Mn₃BeB₁₆(11-2) surface in P2/m, monoclinic | ML-DFT-r2SCAN | γ_surf: 2.35 J/m2
La₅AlNi₇Sb₈Pt₂ in Imm2, orthorhombic | ML-DFT-r2SCAN | ΔHf: -0.87 eV/atom
molybdenum(100)/α-In₂Se₃ monolayer (octahedral indium down) junction | ML-r2SCAN+rVV10 with HSE06 band edges (remark: this method failed a lab check) | n-type barrier height: 0.05 eV
amorphous Ga21Al8Se34Te37 | ML-r2SCAN+D3 (remark: a learned potential made the glass) | predicted band gap excluding tail states: 1.24 eV